Estimated by a model fitted to DFT

Within estimated HSE06, a complex of an arsenic atom occupying a nitrogen site and rhenium in place of one gallium atom in wurtzite GaN is found to have an association energy for As_N(0) + Re_Ga(+1) → As_N–Re_Ga(+1) of 0.56 eV.
Within surrogate HSE06, a complex of Nb at a Hf site and Nb in place of one Hf atom in monoclinic HfO2 is found to have a complex binding energy, Nb_Hf(0) + Nb_Hf(0) → Nb_Hf–Nb_Hf(0) of 0.13 eV.
Within ML-predicted HSE06, a single Re atom replacing Si adjacent to a single Si atom replacing O in α-quartz SiO2 is found to have a binding energy (positive if they attract) (Re_Si(+1) + Si_O(+2) → Re_Si–Si_O(+3)) of 1.29 eV.
Within ML-estimated HSE06, the B_Al-F_O complex in θ-Al2O3 is found to have a binding energy at E_F = the conduction band's bottom of 0.94 eV.